Task: estimate the ML-r2SCAN meta-GGA result for Sn3GeTe4 (space group R3m).
Answer: shear modulus 22.1 GPa

Task: estimate the ML-r2SCAN+rVV10 with HSE06 band edges result for body-centered cubic Mo(111) on trigonal HfS2(0001) (remark: this method failed a lab check).
Answer: Schottky barrier to the conduction band 0.23 eV

Q: What does ML-r2SCAN meta-GGA give for the (001) surface of RbAg2AsO4 (space group I-42m)?
A: The surface energy is 0.41 J/m².

Q: What does ML-r2SCAN+rVV10 give for CdBiSiS4 (space group P4/nnc) (remark: without LO-TO splitting)?
A: The maximum zone-center phonon frequency (no LO-TO splitting) is 547 cm-1.

Q: What does ML-r2SCAN+rVV10 give for ZrO2–TiO2–MgO–HfO2 glass (49 mol% ZrO2, 30 mol% TiO2, 11 mol% MgO, 10 mol% HfO2) (remark: a learned potential made the glass)?
A: The density is 5.32 g/cm^3.

Q: What does ML-r2SCAN with HSE06's shift give for amorphous Sb37Ga41Se14S8 (remark: a learned potential made the glass; this method failed a lab check)?
A: The estimated optical band gap Eg from the Tauc plot is 0.48 eV.

Task: estimate the ML-r2SCAN meta-GGA result for perovskite TaKO3.
Answer: electronic dielectric constant 4.94

Task: estimate the ML-r2SCAN meta-GGA result for a neutral Au vacancy in Ta2NbAu (space group Cmmm) (Au-rich).
Answer: energy of formation 2.44 eV

Task: estimate the ML-r2SCAN meta-GGA result for BiSc4P3(0001) (space group P63/mmc).
Answer: work function Φ 4.96 eV

Task: estimate the ML-r2SCAN, quasi-harmonic to first order result for RuZr3Ba24O31Se (space group P4mm).
Answer: average linear CTE at 300 K (r2SCAN) 12.1 10⁻⁶/K

Task: estimate the ML-r2SCAN meta-GGA result for Sc6Nb8Zn6PbO36 (space group P-1).
Answer: E_form -2.86 eV atom⁻¹

Q: What does ML-HSE06 hybrid DFT give for interstitial Sb in Y3ScTlSb3S12 (space group P21) (remark: further charges may be stable)?
A: The (0/-) level relative to the valence band maximum is 1.43 eV.

Task: estimate the ML-r2SCAN+rVV10 result for double-layer FePS4 (remark: this method failed a lab check).
Answer: work of separation 0.234 J/m²

Task: estimate the ML-r2SCAN meta-GGA result for amorphous Al48La32Si10Ta10 oxide (remark: a learned potential made the glass).
Answer: estimated band gap (tail states included) 4.24 eV

Task: estimate the ML-r2SCAN meta-GGA result for Pd15Fe3La2(104) (space group P4/mmm).
Answer: surface energy 1.46 J/m²

Task: estimate the ML-r2SCAN meta-GGA result for an amorphous SiO2–HfO2 dielectric stack incorporating a layer of Pm–Pr–O with cation fractions of 75% Pm and 25% Pr (remark: a learned potential made the glass; this method failed a lab check; the HfO2 is largely crystalline).
Answer: Vth shift -0.570 V